Neither calculated nor measured, every value below is a machine-learned model's estimate of what the named method would find. Some random noise has been added.

The ML-r2SCAN+rVV10 number for the relaxed separation work of Pb(111) on ruthenium diboride-structured RuB2(110) with Cl at 2.7 atoms per nm² where the two meet (remark: this method has passed no lab check, and failed one on pairs that react) is about 1.1 J/m^2.
With the ML-r2SCAN meta-GGA functional, the relaxed separation work for the Ag(111)/Fe2P-structured Pd2Si(11-21) junction incorporating 0.33 ML of C (remark: not checked against measurements) works out to 1.5 J/m^2.
For the Ir(111)/delafossite-structured PtCoO2(01-12) boundary decorated with H at 4.3 atoms per nm² (remark: not checked against measurements), ML-r2SCAN meta-GGA gives the work of adhesion (energy per area to part the interface into relaxed surfaces, leaving the impurity where the energy is lower) as about 1.37 J/m^2.
For Pt(001) in contact with zircon-structured HfSiO4(100) across an interface containing H at 12.8 atoms per nm² (remark: not checked against measurements), we find the ML-r2SCAN meta-GGA film-substrate work of separation (including relaxation, with the impurity remaining on the surface where it is more stable) to be 0.0 J/m^2.
ML-r2SCAN meta-GGA | the RuAl(110)-on-Y-terminated aluminium diboride-structured YB2(11-21) interface carrying Cl at a dose of 8.4e14 cm^-2 (remark: not checked against measurements) | relaxed separation work (lower of the values for leaving the impurity on the film or on the substrate) | 0.33 J/m^2
In the ML-r2SCAN+rVV10 description of Pd(111) bonded to rutile-structured RuO2(100) with 8.7 atoms/nm² of B in between (remark: this method has passed no lab check, and failed one on pairs that react), the relaxed separation work (lower of the values for leaving the impurity on the film or on the substrate) is 3.1 J/m^2.
Applied to the interface between Cr(110) and fluorite-structured ThO2(110) containing 3.0e14 C atoms per square centimetre (remark: not checked against measurements), ML-r2SCAN meta-GGA gives the relaxed adhesion energy (work per area to split the interface, minimized over which surface keeps the impurity) as 0.9 J/m^2.
The relaxed work of separation (impurity left on the energetically preferred surface) obtained with ML-r2SCAN+rVV10 for Nb(110) on A-type sesquioxide-structured La2O3(0001) with 2.1e14 atoms/cm² of Al where the two meet (remark: this method failed a lab check: a work of adhesion's change between two substrates) is 1.8 J/m^2.
When the Bi(0001)/A-type sesquioxide-structured La2O3(0001) boundary decorated with 13.3 atoms/nm² of F (remark: this method failed a lab check: a work of adhesion's change between two substrates) is treated with ML-r2SCAN+rVV10, the work of separation is about 1.5 J/m^2.
The ML-r2SCAN+rVV10 result for the relaxed work of separation of the Sn(100)/rock salt-structured ZrN(001) interface with an amount of Mn equivalent to 0.83 ML (remark: this method has passed no lab check, and failed one on pairs that react) is about 2.8 J/m^2.
Here the work of separation after relaxation for RuAl(110)/rhombohedral MoB2-structured MoB2(10-14) with 6.4e14 Cl atoms per square centimetre between film and substrate (remark: this method has passed no lab check, and failed one on pairs that react) is given by ML-r2SCAN+rVV10 as 0.61 J/m^2.
